{"compound": "Cd3MgK5CsO7", "space_group": "#2", "method": "ML-r²SCAN shifted to the HSE06 gap", "long-wavelength Δn": 0.080}
{"compound": "Ni3La2Si6", "space_group": "#65", "method": "ML-r2SCAN meta-GGA", "second-order elastic constant C66 [GPa]": 83.4}
{"compound": "Tl3TaSe2Te2", "space_group": "Fmm2", "method": "ML-r²SCAN+rVV10", "estimated smallest direct gap including spin–orbit coupling (SOC) [eV]": 1.52}
{"compound": "Mg6Hf4Y3Ca3", "space_group": "#160", "method": "ML-r2SCAN meta-GGA", "bulk modulus (K) [GPa]": 44}
{"compound": "Rh2Co4O9", "space_group": "#1", "method": "ML-r2SCAN meta-GGA", "lattice vibrational free energy at 1000 K [meV atom⁻¹]": -164}
{"compound": "Sn8Nb4Hf2C7", "space_group": "#2", "method": "ML-r2SCAN meta-GGA", "magnetization M [μB per atom]": 0.000}
{"compound": "PtNi2S6", "space_group": "#205", "method": "ML-r²SCAN+U+rVV10 and HSE06", "ε_ionic": 1.48}
{"compound": "indium tellurate (In2TeO6)", "space_group": "#164", "method": "ML-r²SCAN+rVV10", "theoretical density [g/cm³]": 6.83}
{"compound": "arsenopyrite-type FeSbS", "system": "F_S center", "method": "ML-r²SCAN with HSE06 band edges", "remark": "further charges may be stable", "transition level ε(+/0) measured down from the CBM [eV]": 0.86}
{"compound": "Co2PtO3F2", "space_group": "#62", "system": "T = 300 K", "method": "ML-r²SCAN+U", "upper cut-off frequency enclosing 90% of the integrated spectral thermal conductivity κ(ω) [cm-1]": 158}
{"compound": "Cu3AlGe", "space_group": "Pmmn", "method": "ML-r2SCAN meta-GGA", "worst-axis ρ0λ [×10⁻¹⁶ Ω m²]": 15.0}
{"compound": "AuCo6As4", "space_group": "#187", "method": "ML-r2SCAN meta-GGA", "smallest principal plasma frequency [eV]": 1.84}